ML estimates (not calculations)

crystal & space group & functional & shear modulus [GPa] \\
\hline
monoclinic SiTa$_2$Se$_6$ & C2/m & ML-r²SCAN+D4 & 21.4 \\